A fitted model's guesses for real and hypothetical materials (not simulated directly):

[ML-r2SCAN] Ca8P2N3 in C2/m, (20-1)-oriented surface: surface formation energy = 0.63 J m-2
[ML-r2SCAN] Ac2ScGaO6 in R-3, (11-20)-oriented surface: surface formation energy = 1.27 J m-2